crystal	functional	remark	hole barrier from the first layer into the second [eV]
β-(Al0.75In0.25)2O3/β-Al0.5In0.5GaO3 heterojunction, pseudomorphic on β-Al1.25Ga0.75O3(001)	an ML model of a dielectric-dependent hybrid + SOC	this method failed a lab check	-0.49
AgTa0.75Nb0.25O3/PbSnO3 heterojunction, pseudomorphic on KTaO3(001)	an ML model of a dielectric-dependent hybrid + SOC	this method failed a lab check	0.12
PbTi0.25Ge0.75O3/CaSnO3 heterojunction, pseudomorphic on SrTiO3(001)	an ML model of a dielectric-dependent hybrid + SOC	this method failed a lab check	1.65
PbSnO3/La0.5Y0.5ScO3 heterojunction, pseudomorphic on La0.5Bi0.5Al0.25Sc0.75O3(001)	an ML model of a dielectric-dependent hybrid + SOC	this method failed a lab check	0.56
Ba0.5Pb0.5HfO3/KNbO3 heterojunction, pseudomorphic on GdScO3(001)	an ML model of a dielectric-dependent hybrid + SOC	this method failed a lab check	0.64
K0.5Na0.5SbO3/NaSbO3 heterojunction, pseudomorphic on SrSnO3(001)	an ML model of a dielectric-dependent hybrid + SOC	this method failed a lab check	0.16
β-AlGaO3/β-(Al0.375Ga0.625)2O3 heterojunction, pseudomorphic on β-Al0.25In0.25Ga1.5O3(001)	an ML model of a dielectric-dependent hybrid + SOC	this method failed a lab check	-0.05
SrZr0.25Sn0.75O3/Ba0.5Sr0.5Sn0.5Ti0.5O3 heterojunction, pseudomorphic on CaSnO3(001)	an ML model of a dielectric-dependent hybrid + SOC	this method failed a lab check	-0.33